Surrogate-model predictions

Compound, Theory, Remark, Ideal work of separation [J/m^2]
Cmcm ZrSi(001) on Fd-3m Si(111), surrogate r2SCAN+rVV10, this method failed a lab check: work of separation, 2.49
I4/mcm W2B(001) on Im-3m Li(100), surrogate r2SCAN+rVV10, -, 2.46
cubic SrMg(110)/cubic Cu3TaSe4(110) junction, surrogate r2SCAN+rVV10, this method failed a lab check: work of separation, 1.48
tetragonal Ti5Se4(110)/hexagonal C(0001) junction, surrogate r2SCAN+rVV10, -, 0.35
D019 Ti3Al(0001)/cubic ZnGa2O4(111) junction, surrogate r2SCAN+rVV10, this method failed a lab check: work of separation, 3.54
L12 TmIn3(100)/hexagonal PrBr3(11-20) junction, surrogate r2SCAN+rVV10, this method failed a lab check: work of separation, 0.57
Pt(001)/zircon-type ScPO4(100) interface, surrogate r2SCAN+rVV10, this method failed a lab check: a work of adhesion's change between two substrates, 0.76
P-3m1 CaMg2Bi2(0001) on R-3m UO2F2(0001), surrogate r2SCAN+rVV10, -, 0.78
R-3m RbLuO2(10-14) on Fm-3m ThO2(111), surrogate r2SCAN+rVV10, -, 0.77
Ni(001)/rock salt-type NbC(110) interface, surrogate r2SCAN+rVV10, "this method has passed no lab check, and failed one on pairs that react", 4.49
TiN(001) on Ga2O3(11−20) (corundum structure), surrogate r2SCAN+rVV10, this method failed a lab check: a work of adhesion's change between two substrates, 1.61
scheelite-type CaZnF4(112)/rhombohedral RbLaO2(0001) junction, surrogate r2SCAN+rVV10, -, 0.45
P63/mmc Be(0001) on F-43m AlAs(110), surrogate r2SCAN+rVV10, this method failed a lab check: work of separation, 1.35
Mn5Si3-type Ti5Si3(10-11)/β-Co(100) junction, surrogate r2SCAN+rVV10, -, 4.39
hexagonal PrBr3(11-20)/tetragonal Cs2HgO2(001) junction, surrogate r2SCAN+rVV10, -, 0.16
C2/m SrBi2O4(100) on F-43m AlSb(110), surrogate r2SCAN+rVV10, -, 0.89
La(111) on TiSi(110) (FeB structure), surrogate r2SCAN+rVV10, "this method has passed no lab check, and failed one on pairs that react", 2.38
orthorhombic ZrGe2(010)/rhombohedral Ti8C5(01-12) junction, surrogate r2SCAN+rVV10, -, 2.88
rhombohedral Ni3Se2(10-11)/cubic CdTe(100) junction, surrogate r2SCAN+rVV10, this method failed a lab check: work of separation, 0.42
body-centered cubic Mo(110)/orthorhombic Bi2SiO5(110) junction, surrogate r2SCAN+rVV10, this method failed a lab check: work of separation, 2.19
C49 ZrSi2(021)/face-centered cubic Pd(111) junction, surrogate r2SCAN+rVV10, -, 4.25
cubic Sc3InN(100)/B32 LiGa(110) junction, surrogate r2SCAN+rVV10, -, 1.74
Im-3m Fe(111) on I-42d SiO2(001), surrogate r2SCAN+rVV10, this method failed a lab check: work of separation, 2.19
Cmcm TiSi2(010) on I4/mmm NbGa3(101), surrogate r2SCAN+rVV10, -, 3.17
monoclinic HfZrO4(001) [ferroelectric hafnia (100)]/orthorhombic CdP2(010) junction, surrogate r2SCAN+rVV10, -, 0.66
orthorhombic Gd3NbO7(100)/orthorhombic YF3(010) junction, surrogate r2SCAN+rVV10, -, 1.38
Cr(110)/B-terminated CuAl2-type W2B(001) interface, surrogate r2SCAN+rVV10, "this method has passed no lab check, and failed one on pairs that react", 4.96
trigonal Co2AlSi2(11-20)/hexagonal Hf(0001) junction, surrogate r2SCAN+rVV10, -, 4.19
C15 PrPt2(100)/kesterite-type Cu2ZnSnS4(100) junction, surrogate r2SCAN+rVV10, this method failed a lab check: work of separation, 2.48
monoclinic V2O5(001)/rhombohedral KPrS2(0001) junction, surrogate r2SCAN+rVV10, -, 0.65
B2 PrCd(110)/cubic Cu3VS4(110) junction, surrogate r2SCAN+rVV10, this method failed a lab check: work of separation, 1.88
body-centered cubic W(110)/cubic AlAs(100) junction, surrogate r2SCAN+rVV10, this method failed a lab check: work of separation, 3.26